# Neural-network predictions for possibly hypothetical materials

formula, symmetry, case, method, remark, result
BaYF5, "P4/mmm, no. 123", -, ML-HSE06, -, estimated band-gap energy 8.97 eV
Mg8Hg3ZnS12(310) slab, "P1, no. 1", -, ML-r2SCAN, -, γ_surf 0.55 J m-2
C2H10GaN, "C2/c, no. 15", -, ML-r2SCAN+rVV10, -, effective mass of electrons 1.05 m_e
AlSi3N5, P21, N on Al's site, ML-r2SCAN with HSE06 band edges, further charges may be stable, ε(0/-) − E_v 2.66 eV